# Estimates from a network trained on simulations for real and hypothetical materials

With ML-DFT-r2SCAN, we obtain for hexagonal TbAuC (#186) a plasma frequency of 2.8 eV.

With ML-DFT-r2SCAN, we obtain for Ac2NiRh3Pt4 (P-4m2) a plasma frequency of 3.2 eV.